Machine-learning estimates, not calculations

According to ML-estimated r²SCAN+rVV10, a protactinium nitride (111)/sodium telluride (111) stack (remark: this method failed a lab check: work of separation) has a W_sep of 0.65 J m-2.